Estimates, from a fitted model

For each compound: ML-estimated band gap [eV]; ML-estimated Debye temperature [K]; ML-estimated atomic volume Ω [Å³ per atom]; ML-estimated thermal conductivity [W/(cm K)]; ML-estimated α_L [10⁻⁶/K]
Ba₃CoS₄Cl: 1.99, 238, 27.0, 0.009, 16.8
Sr2Al6H4S13: 4.03, 288, 21.0, 0.014, 12.5
TlH₂C₆S₇N₃: 2.67, 187, 17.40, 0.018, 24.9
Bi₀.₃₃P₁.₆₇Se₃ (space group Pnma): 1.68, 170, 25.8, 0.011, 18.0
SrZnSeO (space group P63mc): 3.05, 289, 20.7, 0.024, 12.0
Ba3MgO4: 4.45, 312, 18.61, 0.014, 14.4
Ga₀.₉₉Si₀.₀₁Se: 2.13, 208, 24.3, 0.13, 9.6
RbGaTe2: 1.70, 146, 35.5, 0.012, 28.3